Output of a DFT surrogate for possibly hypothetical materials

Within ML-r²SCAN, the (100) surface of antifluorite Rh2As is found to have a workfunction of 4.81 eV.